Estimated by a model fitted to DFT

surrogate r2SCAN+rVV10 run on P63/mmc Tb(10-11) on Pm-3m RuAl(111) finished: W_sep = 4.41 J m⁻²
surrogate r2SCAN+rVV10 run on P63/mmc AlTi4N3(0001) on P4/mmm CuAu(110) finished: W_sep = 4.42 J m⁻²
surrogate r2SCAN+rVV10 run on Ca2V2O7 (100)/hexagonal CdS (11-20) stack finished: W_sep = 0.79 J m⁻²
surrogate r2SCAN+rVV10 run on ThP (100)/CoB (110) stack finished: W_sep = 2.91 J m⁻²
surrogate r2SCAN+rVV10 run on Zr5Te6 (10-10)/KErS2 (0001) stack (remark: this method failed a lab check: work of separation) finished: W_sep = 0.34 J m⁻²
surrogate r2SCAN+rVV10 run on RuSe2 (100)/Xe (100) stack finished: W_sep = 0.27 J m⁻²
surrogate r2SCAN+rVV10 run on V3B2 (100)/SiGe (110) stack (remark: this method failed a lab check: work of separation) finished: W_sep = 3.85 J m⁻²
surrogate r2SCAN+rVV10 run on PtGe2 (101)/WSi2 (101) stack finished: W_sep = 2.65 J m⁻²